# Learned estimates of DFT results for materials that may not exist (not calculations)

ML-r2SCAN gives LaMn4In6Rh5Au3 (space group C2/m) a Drude plasma energy ħΩ_p of 2.89 eV. ML-r2SCAN predicts that NiRh4Zn3 (space group Pmmm) has a Drude plasma energy ħΩ_p of 4.98 eV.